Predictions of a model fitted to DFT for known or invented materials (not simulated directly)

We ran ML-r²SCAN on La2Hf18InGeC3 in I4/m and found that its lowest plasmon is 16 eV.
When NbZnAu2 in Cmce is calculated with ML-r²SCAN, the lowest plasmon is 12 eV.
When ScCd in Fm-3m is calculated with ML-r²SCAN, the lowest plasmon is 11 eV.
When YZn2Pt in Cmcm is calculated with ML-r²SCAN+rVV10, the lowest plasmon is 13 eV.
When CoRhGa2 in Fm-3m is calculated with ML-r²SCAN, the lowest plasmon is 19 eV.
When In4Ni3Si in Pmm2 is calculated with ML-r²SCAN, the lowest plasmon is 13 eV.
When YAgZn3 in Pm-3m is calculated with ML-r²SCAN, the lowest plasmon is 12 eV.
We ran ML-r²SCAN on BaCa2Si6 in C2/m and found that its lowest plasmon is 13 eV.